Surrogate-model predictions

When P on the Hf sublattice paired with an interstitial O atom at nearest-neighbour distance in HfO2 (space group Pca21) is calculated with surrogate HSE06 (remark: shallow levels aren't counted), the ε(-3/-5) above the valence band maximum is 5.43 eV.
When a nearest-neighbor pair of interstitial Na and substitutional Mg on the Si sublattice in α-quartz SiO2 (space group P3221) is calculated with ML-HSE06 (remark: shallow levels aren't counted), the transition level above valence band (+2/+1) is 0.28 eV.
When a single S atom replacing As in the first coordination shell of a single Nb atom replacing Ga in zinc-blende GaAs is calculated with ML-HSE06 (remark: shallow levels aren't counted), the transition level above valence band (+2/+1) is 0.14 eV.
When a complex of Mg in place of one Ti atom and an extra, interstitial Fe atom in rutile TiO2 is calculated with surrogate HSE06 (remark: shallow levels aren't counted), the position of the -1/-2 level above the VBM is 3.29 eV.
We ran ML-estimated HSE06 on a nearest-neighbor pair of an extra, interstitial Cr atom and a N atom occupying an O site in wurtzite BeO (space group P63mc) (remark: shallow levels aren't counted) and found that its transition level above valence band (+3/+2) is 0.31 eV.
We ran estimated HSE06 on a nearest-neighbor pair of a vacant Zr site and a Mg_Zr substitution in monoclinic ZrO2 (remark: shallow levels aren't counted) and found that its transition level above valence band (-2/-4) is 2.23 eV.
We ran ML-HSE06 on the Ca_In-Na_i complex in bixbyite In2O3 (remark: shallow levels aren't counted) and found that its location of ε(+1/0) above the valence band edge is 0.32 eV.
We ran estimated HSE06 on the Nb_Zn substitutional defect and a single Na atom replacing Zn on neighbouring sites in zinc-blende ZnS (space group F-43m) (remark: shallow levels aren't counted) and found that its position of the 0/-1 level above the VBM is 2.94 eV.
We ran ML-predicted HSE06 on an extra Cr atom between lattice sites and one Ga atom in place of a host Al atom side by side in wurtzite AlN (remark: shallow levels aren't counted) and found that its ε(0/-1) above the valence band maximum is 5.28 eV.
When Sc on the Ga site paired with a Cu_i interstitial in wurtzite GaN is calculated with ML-HSE06 (remark: shallow levels aren't counted), the +2/+1 thermodynamic level (from VBM) is 0.62 eV.
When an interstitial Cr atom and Te substituting for Si side by side in 3C-SiC is calculated with ML-HSE06 (remark: shallow levels aren't counted), the ε(+3/+2) referenced to the valence band edge is 0.93 eV.
We ran ML-estimated HSE06 on Hf substituting for Si next to a vacant Si site in β-Si3N4 (space group P63/m) (remark: shallow levels aren't counted) and found that its thermodynamic -2/-3 level above the valence band is 3.12 eV.
We ran ML-hybrid DFT (HSE06) on a complex of Na on a lattice site and vanadium in an interstitial position in diamond cubic silicon (space group Fd-3m) (remark: shallow levels aren't counted) and found that its transition level ε(+/0) measured from the VBM is 0.6 eV.
We ran surrogate HSE06 on one Re atom in place of a host C atom immediately neighbouring substitutional S on the C site in diamond (remark: shallow levels aren't counted) and found that its transition level above valence band (+2/+1) is 1.85 eV.
We ran surrogate HSE06 on a complex of In substituting for Al and Sr replacing an Al atom in theta-Al2O3 (remark: shallow levels aren't counted) and found that its 0/-1 level, VBM-referenced is 1.22 eV.
When tantalum on the calcium site paired with tantalum substituting for calcium in cubic CaF2 is calculated with ML-predicted HSE06 (remark: shallow levels aren't counted), the -1/-2 level, VBM-referenced is 8.58 eV.
When the F_O-Mg_Si complex in orthorhombic Si2N2O is calculated with ML-estimated HSE06 (remark: shallow levels aren't counted), the energy of the +1/0 transition above the valence band top is 0.58 eV.
When a vacancy of As next to interstitial Na in cubic BAs (space group F-43m) is calculated with ML-estimated HSE06 (remark: shallow levels aren't counted), the transition level above valence band (+2/+1) is 0.19 eV.
When a complex of Hf at a Mo site and substitutional O on the S sublattice in molybdenite (MoS2) (space group P63/mmc) is calculated with ML-predicted HSE06 (remark: shallow levels aren't counted), the ε(-1/-2) − E_V is 0.67 eV.
When the As-on-O substitution with substitutional Ga on the Zn site as its nearest neighbour in wurtzite ZnO is calculated with ML-HSE06 (remark: shallow levels aren't counted), the ε(+1/0) referenced to the valence band edge is 0.91 eV.
We ran surrogate HSE06 on Sc on Al's site next to interstitial Cr in rhombohedral perovskite LaAlO3 (remark: shallow levels aren't counted) and found that its transition level above valence band (+1/0) is 4 eV.
When a complex of As substituting for Si and Pd on the Ge sublattice at nearest-neighbour separation in SiGe, ordered as zinc blende (the real alloy is random) is calculated with ML-HSE06 (remark: shallow levels aren't counted), the transition level for +1/0 relative to the VBM is 0.27 eV.
We ran ML-HSE06 on the nearest-neighbour pair of Re at a site normally held by B and a single P atom replacing B in bulk hexagonal BN (remark: shallow levels aren't counted) and found that its ε(-1/-2) − E_V is 5.08 eV.
When the Y_Zr-Zn_Hf pair in HfZrO4 (space group Pc) (an ordered alloy) is calculated with ML-predicted HSE06 (remark: shallow levels aren't counted), the E(-1/-3) − E_VBM is 1.49 eV.
We ran ML-HSE06 on a nearest-neighbor pair of Zn in place of one Sn atom and Sc at a Sn site in rutile SnO2 (space group P42/mnm) (remark: shallow levels aren't counted) and found that its (-2/-3) level measured from the valence band maximum is 2.14 eV.
When a Ca_Ge substitution paired with nitrogen substituting for germanium in germanium is calculated with ML-estimated HSE06 (remark: shallow levels aren't counted), the transition level for +1/-1 relative to the VBM is 0.09 eV.